V$_{Mg}$[0] in MgAg$_{5}$ (space group P6/mmm, hexagonal) was studied in ML-r²SCAN, where its change in net magnetic moment per vacancy equals 0.001 μB.

A neutral Nb vacancy in Nb2Te2Se (space group I-4) was studied in ML-r2SCAN+rVV10, where its change in net magnetic moment per vacancy equals -0.008 μB.